Estimates for ideal, clean interfaces

| formula | functional | remark | ideal work of separation [J m⁻²] |
|---|---|---|---|
| Nb$_5$B$_6$(010) (Cmmm) covered by RhSi(110) (P2$_1$3) | ML-r2SCAN+rVV10 | - | 4.26 |
| P4/nmm HfSiS(001) on I-42d CuBS2(101) | ML-r2SCAN+rVV10 | this method failed a lab check: work of separation | 0.56 |
| YCuS$_2$(100) (Pnma) covered by Hf$_2$Te(100) (C2/m) | ML-r2SCAN+rVV10 | this method failed a lab check: work of separation | 0.91 |
| Tc(10$\bar{1}$0) (P6$_3$/mmc) covered by HfN(100) (Fm$\bar{3}$m) | ML-r2SCAN+rVV10 | - | 3.56 |
| TiSe$_2$(0001) (P$\bar{3}$m1) covered by Ti$_2$InN(10$\bar{1}$0) (P6$_3$/mmc) | ML-r2SCAN+rVV10 | - | 1.11 |
| La(001) on ZrSi(111) (FeB structure) | ML-r2SCAN+rVV10 | this method has passed no lab check, and failed one on pairs that react | 2.25 |
| R-3m KErS2(0001) on I-42d CuInSe2(110) | ML-r2SCAN+rVV10 | - | 0.28 |
| Rh(111)/NaF(110) stack | ML-r2SCAN+rVV10 | this method failed a lab check: a work of adhesion's change between two substrates | 0.61 |